Surrogate-model predictions

Cu (100) (Fm$\bar{3}$m)/HfRu (100) (Pm$\bar{3}$m) interface; surrogate r2SCAN+rVV10; work of separation 3.64 J/m²
I4/mmm BaO2(001) on Pm-3m SrZrO3(100); surrogate r2SCAN+rVV10; work of separation 0.76 J/m²
V (111) (Im$\bar{3}$m)/TiB$_2$ (10$\bar{1}$1) (P6/mmm) interface; surrogate r2SCAN+rVV10; work of separation 4.55 J/m²
Bi (0001) (R$\bar{3}$m)/BiOF (001) (P4/nmm) interface; surrogate r2SCAN+rVV10 (remark: this method failed a lab check: work of separation); work of separation 0.31 J/m²
P-6m2 TaN(10-10) on P-421c Pd4Se(100); surrogate r2SCAN+rVV10; work of separation 2.13 J/m²
NiAl (110) on an Al-terminated AlB$_2$ (0001) (aluminium diboride type) substrate; surrogate r2SCAN+rVV10 (remark: this method has passed no lab check, and failed one on pairs that react); work of separation 2.87 J/m²
Cu$_3$Au (111) on a ScPO$_4$ (100) (zircon type) substrate; surrogate r2SCAN+rVV10 (remark: this method failed a lab check: a work of adhesion's change between two substrates); work of separation 0.57 J/m²
MoP (10$\bar{1}$1) (P$\bar{6}$m2)/C (0001) (P6$_3$/mmc) interface; surrogate r2SCAN+rVV10; work of separation 0.54 J/m²
P63/mmc PtSn(10-10) on Fm-3m K2SnCl6(110); surrogate r2SCAN+rVV10 (remark: this method failed a lab check: work of separation); work of separation 0.35 J/m²
V$_5$Si$_3$ (110) (I4/mcm)/LaRh$_2$ (110) (Fd$\bar{3}$m) interface; surrogate r2SCAN+rVV10; work of separation 4.18 J/m²
Fm-3m VN(100) on I4/mcm V5Si3(110); surrogate r2SCAN+rVV10; work of separation 3.07 J/m²
GeSe (100) (Pnma)/FeF$_2$ (101) (P4$_2$/mnm) interface; surrogate r2SCAN+rVV10; work of separation 0.47 J/m²